Learned estimates of DFT results for known or invented materials (not calculations):

Q: What does an ML model of a dielectric-dependent hybrid + spin-orbit coupling give for NaSbO3/LaGa0.5In0.5O3 on Y0.5Bi0.5ScO3(001) (remark: this method failed a lab check)?
A: The VBO (first layer − the second layer) is -0.64 eV.

Q: What does an ML model of a dielectric-dependent hybrid + spin-orbit coupling give for the interface of β-Ga₂O₃ with β-Al₁.₂₅Ga₀.₇₅O₃, coherently strained to (001)-oriented β-Al₀.₂₅Ga₁.₇₅O₃ (remark: this method failed a lab check)?
A: The VBO (first layer − the second layer) is 0.19 eV.

Q: What does an ML model of a dielectric-dependent hybrid + spin-orbit coupling give for the interface of potassium metaantimonate with LaAl₀.₅Sc₀.₅O₃, coherently strained to (001)-oriented PrScO₃ (remark: this method failed a lab check)?
A: The VBO (first layer − the second layer) is -0.26 eV.

Q: What does an ML model of a dielectric-dependent hybrid + spin-orbit coupling give for the interface of β-Al₀.₅In₀.₂₅Ga₁.₂₅O₃ with β-Al₁.₂₅Ga₀.₇₅O₃, coherently strained to (001)-oriented β-Al₁.₂₅In₀.₂₅Ga₀.₅O₃ (remark: this method failed a lab check)?
A: The VBO (first layer − the second layer) is 0.29 eV.

Task: estimate the ML model of a dielectric-dependent hybrid + spin-orbit coupling result for YScO3/BiYO3 on PrScO3(001) (remark: this method failed a lab check).
Answer: VBO (first layer − the second layer) -1.05 eV

Task: estimate the ML model of a dielectric-dependent hybrid + spin-orbit coupling result for β-Al0.75Ga1.25O3/β-Al0.75In0.5Ga0.75O3 on β-Al0.25Ga1.75O3(−201) (remark: this method failed a lab check).
Answer: VBO (first layer − the second layer) -0.43 eV

Q: What does an ML model of a dielectric-dependent hybrid + spin-orbit coupling give for the interface of BaSn₀.₂₅Ti₀.₇₅O₃ with SrZr₀.₇₅Ti₀.₂₅O₃, coherently strained to (001)-oriented Ba₀.₅Ca₀.₅TiO₃ (remark: this method failed a lab check)?
A: The VBO (first layer − the second layer) is 0.32 eV.

Q: What does an ML model of a dielectric-dependent hybrid + spin-orbit coupling give for β-In0.25Ga1.75O3/β-Al0.25In0.25Ga1.5O3 on β-Al0.75Ga1.25O3(001) (remark: this method failed a lab check)?
A: The VBO (first layer − the second layer) is 0.00 eV.